| Compound | Method | Remark | Result |
|---|---|---|---|
| In0.3125Al0.125Ga0.5625As/GaP on Al0.1875Ga0.8125P(001) | ML-HSE06+SOC | this method failed a lab check | band offset VBM(In0.3125Al0.125Ga0.5625As) − VBM(GaP) 0.8 eV |
| InAs0.875Sb0.125/AlAs0.0625Sb0.9375 on InP(001) | ML-HSE06+SOC | this method failed a lab check | band offset VBM(InAs0.875Sb0.125) − VBM(AlAs0.0625Sb0.9375) -0.1 eV |
| interface of Hg0.25Zn0.5625Cd0.1875S0.5625Se0.25Te0.1875 with ZnS0.3125Se0.5Te0.1875 (substrate: GaAs(110)) | ML-HSE06+SOC | this method failed a lab check | band offset VBM(Hg0.25Zn0.5625Cd0.1875S0.5625Se0.25Te0.1875) − VBM(ZnS0.3125Se0.5Te0.1875) 0.1 eV |
| Si0.0625Ge0.9375/Si on GaAs(001) | ML-HSE06+SOC | this method failed a lab check | band offset VBM(Si0.0625Ge0.9375) − VBM(Si) 0.6 eV |
| interface of Al0.125In0.875Sb with Al0.8125In0.1875Sb (substrate: GaSb(001)) | ML-HSE06+SOC | this method failed a lab check | band offset VBM(In0.875Al0.125Sb) − VBM(In0.1875Al0.8125Sb) 0.5 eV |
| interface of Hg0.6875Zn0.3125S0.6875Te0.3125 with CdTe0.5S0.5 (substrate: GaSb(001)) | ML-HSE06+SOC | this method failed a lab check | band offset VBM(Hg0.6875Zn0.3125S0.6875Te0.3125) − VBM(CdS0.5Te0.5) 0.1 eV |
| interface of Al0.5Ga0.5As0.25Sb0.75 with InP0.625As0.375 (substrate: In0.8125Al0.1875P(001)) | ML-HSE06+SOC | this method failed a lab check | band offset VBM(Al0.5Ga0.5As0.25Sb0.75) − VBM(InAs0.375P0.625) 0.7 eV |
| CdSe/In0.3125Ga0.6875As on Zn0.125Cd0.875Se(001) | ML-HSE06+SOC | this method failed a lab check | band offset VBM(CdSe) − VBM(In0.3125Ga0.6875As) -0.9 eV |